ML-r²SCAN gives Pt3Cu2Zn (space group P-3m1) an elastic constant (C12) of 164 GPa.
ML-r²SCAN predicts that YScMn4C2 (space group Pm-3m) has an elastic constant (C12) of 49 GPa.
ML-r²SCAN predicts that YAu4Zn6 (space group P-6m2) has an elastic constant (C12) of 104 GPa.
ML-r²SCAN gives HfZn4Pd (space group F-43m) an elastic constant (C12) of 96 GPa.
ML-r²SCAN predicts that ZrPdAl2 (space group P4/mmm) has an elastic constant (C12) of 82 GPa.
ML-r²SCAN predicts that NaSnTe (space group P-3m1) has an elastic constant (C12) of 20 GPa.
ML-r2SCAN+U+rVV10 predicts that FrCr2AsO2F10 (space group P-1) has an elastic constant (C12) of 16 GPa.
ML-r²SCAN gives BaTh2N3 (space group Immm) an elastic constant (C12) of 70 GPa.
ML-r²SCAN predicts that Ru5Co6Si (space group F-43m) has an elastic constant (C12) of 196 GPa.
ML-r2SCAN+rVV10 gives Na2SnAs2 (space group Ibam) an elastic constant (C12) of 19 GPa.
ML-r²SCAN gives YCoGe3 (space group I4mm) an elastic constant (C12) of 71 GPa.
ML-r²SCAN predicts that palladium silicide (Pd2Si) (space group I4/mmm) has an elastic constant (C12) of 161 GPa.
ML-r2SCAN+rVV10 gives Mg2Fe2Te5 (space group P-3m1) an elastic constant (C12) of 28 GPa.
ML-r²SCAN gives Ca2MgAg4Si3 (space group P-4m2) an elastic constant (C12) of 41 GPa.
ML-r2SCAN+rVV10 gives Sr4Ca8Ni3Br4O16 (space group R-3) an elastic constant (C12) of 49 GPa.
ML-r²SCAN predicts that Pd3Pt4Al (space group P21/m) has an elastic constant (C12) of 192 GPa.
ML-r²SCAN gives Y2Zr3Rh4 (space group P21/c) an elastic constant (C12) of 105 GPa.
ML-r²SCAN gives Sr2AuGaO6 (space group Fm-3m) an elastic constant (C12) of 103 GPa.
ML-r²SCAN predicts that EuMnGe3 (space group I4mm) has an elastic constant (C12) of 35 GPa.
ML-r2SCAN+rVV10 and r2SCAN gives Zr4Sb3 (space group Pmmn) an elastic constant (C12) of 83 GPa.
ML-r²SCAN predicts that Ni4Al5 (space group I4/mmm) has an elastic constant (C12) of 92 GPa.
ML-r²SCAN gives Sc4Ru2Sn5 (space group P2/m) an elastic constant (C12) of 61 GPa.
ML-r²SCAN gives cobalt(II) sulfide (CoS) (space group P63/mmc) an elastic constant (C12) of 78 GPa.
ML-r2SCAN+rVV10 gives Ba11Bi6P5 (space group P-62m) an elastic constant (C12) of 25 GPa.